Within ML-r2SCAN, Ni₃Al (Pmmm, no. 47) is found to have a Poisson's coefficient ν of 0.30.

Within ML-r2SCAN, ScZrBa₆ (Pmm2, no. 25) is found to have an elastic constant C66 of 8 GPa.

Within ML-r2SCAN, Mo₃Cr₂ZnCo₄ (P2, no. 3) is found to have a cohesive energy of 4.3 eV atom⁻¹.

PdS₅ (P2₁/m, no. 11) was studied in ML-r2SCAN+rVV10, where its Debye temperature equals 222 K.

SrGd₂Al₂O₇ (I4/mmm, no. 139) was studied in ML-r2SCAN shifted to the HSE06 gap, where its optical birefringence (λ → ∞) equals 0.022.

Within ML-r2SCAN+U, the (100) surface of ZrVSbO6 (P42nm) is found to have a predicted surface band gap of 1.3 eV.

NiFeHfO₄ (P4₁22, no. 91) was studied in ML-r2SCAN+U, where its universal anisotropy equals 0.5.

Mg₃Au (P-3c1, no. 165) was studied in ML-r2SCAN, where its g(E_F) equals 0.27 per eV per atom.

Within ML-r2SCAN, Y₄MgAg₂Au (R-3m, no. 166) is found to have a quasi-static Q_LSPR (−ε_1/ε_2) at 633 nm of 0.2.

NiPaF₆ (P2₁/c, no. 14) was studied in ML-r2SCAN+U, where its E(lowest non-FM order) − E(FM) equals -1 meV per magnetic atom.

CaY₂Sn₉ (P4/mmm, no. 123) was studied in ML-r2SCAN, where its D_calc equals 6.8 g/cm³.

Sn₄TeO₃ (Pm, no. 6) was studied in ML-r2SCAN+rVV10, where its vibrational contribution to the free energy at 1000 K equals -397 meV/atom.

Within ML-r2SCAN+rVV10, Li₄AuBr₃ (Cmmm, no. 65) is found to have an energy separation between the two highest valence bands of 0.98 eV.

ordered Ba₀.₅Ca₀.₅Se (P4/nmm, no. 129) was studied in ML-r2SCAN+rVV10 shifted to the HSE06 gap, where its direct absorption onset at α = 1 μm⁻¹ equals 3.1 eV.

Within ML-r2SCAN, Ti₄Ga₅Si₂ (P2/m, no. 10) is found to have a percentage of solar radiation absorbed by an opaque slab of 44 %.

Within ML-r2SCAN, La₂YScS₆ (P2₁/c, no. 14) is found to have a birefringence of 0.06.